Calculated results with some random noise added

We ran approximate hybrid DFT (HSE06) on migration of the Zn interstitial in Y<sub>3</sub>Al<sub>5</sub>O<sub>12</sub> [Ia-3d, #230] (garnet, q = +2) and found that its migration barrier (in all three dimensions) is 0.72 eV.
We ran approximate hybrid DFT (HSE06) on a pair made of Si incorporated on the Hf sublattice and Si incorporated on the Hf sublattice in HfO<sub>2</sub> [Pca2<sub>1</sub>, #29] (remark: the host may rearrange around Si_Hf–Si_Hf(+2)) and found that its binding energy (positive if they attract) (Fermi level at the host's own trapped hole's level) is 0.73 eV.
When a pair made of a missing Mg atom and N incorporated on the O sublattice in B1 MgO is calculated with approximate hybrid DFT (HSE06) (remark: N_O–v_Mg can rearrange into a lower defect), the binding energy (positive if they attract) (N_O(+1) + v_Mg(-2) → N_O–v_Mg(-1)) is 1.56 eV.
When a pair made of Ti incorporated on the Ga sublattice and Si incorporated on the Ga sublattice in β-Ga<sub>2</sub>O<sub>3</sub> is calculated with approximate hybrid DFT (HSE06), the binding energy (positive if they attract) (Si_Ga(+1) + Ti_Ga(+1) → Si_Ga–Ti_Ga(+2)) is -0.4 eV.
When migration of the Co interstitial in SiC [P6<sub>3</sub>mc, #186] (4H, q = 0, unpaired electrons: 1) is calculated with approximate DFT (r2SCAN), the migration barrier (within the (0 0 1) plane) is 1.88 eV.
When migration of the Sn interstitial in SiO<sub>2</sub> [P3<sub>2</sub>21, #154] (α-quartz, q = 0) is calculated with approximate DFT (r2SCAN) (remark: r2SCAN's barrier changed by +0.57 eV from the smaller supercell to the larger, so it may not be converged in the cell's size; The lowest form's or the saddle's largest moves, in the smaller cell and then in HSE06, add up to over 0.8 Å, so HSE06's value is less sure), the migration barrier (along [0 0 1]) is 0.9 eV.
We ran approximate hybrid DFT (HSE06) on a pair made of Be on a lattice site and As on a lattice site in cubic diamond (C) and found that its transition level above valence band (+1/0) is 1.51 eV.
When Zn on Ga's site next to a vacancy of P in zinc-blende GaP [F-43m] is calculated with approximate hybrid DFT (HSE06) (remark: v_P can rearrange into a lower defect), the binding energy (positive if they attract) (between neutral defects) is 2.59 eV.
When a pair made of a lattice vacancy and Ga on a lattice site in diamond cubic Si is calculated with approximate hybrid DFT (HSE06), the binding energy (positive if they attract) (Ga_Si(-1) + v_Si(+1) → Ga_Si–v_Si(0)) is 1.41 eV.
We ran approximate hybrid DFT (HSE06) on a pair made of Li incorporated on the Ga sublattice and In incorporated on the Ga sublattice in hexagonal GaN and found that its binding energy (positive if they attract) (In_Ga(0) + Li_Ga(0) → In_Ga–Li_Ga(0)) is 0.01 eV.
When P on Si's site next to a vacancy of Si in beta-Si3N4 [P63/m] is calculated with approximate hybrid DFT (HSE06) (remark: the host may rearrange around P_Si–v_Si(0); the host may rearrange around P_Si–v_Si(-1); P_Si–v_Si can rearrange into a lower defect), the transition level above valence band (0/-1) is 1.05 eV.
We ran approximate hybrid DFT (HSE06) on a pair made of a H interstitial defect and Ga incorporated on the Hf sublattice in ordered Hf<sub>0.5</sub>Zr<sub>0.5</sub>O<sub>2</sub> [Pc, #7] (atomically ordered alloy) and found that its binding energy (positive if they attract) (Ga_Hf(-1) + H_i(-1) → Ga_Hf–H_i(-2)) is -0.24 eV.